Values estimated by a neural network:

Calculations on tetragonal Co<sub>5</sub>WNi<sub>2</sub>B<sub>2</sub> (#127) with ML-r²SCAN yield a real part of the relative permittivity at 633 nm of 1.6.

Calculations on Mg4Ag2In5 (P2/m) with ML-r²SCAN yield a real part of the relative permittivity at 633 nm of -31.3.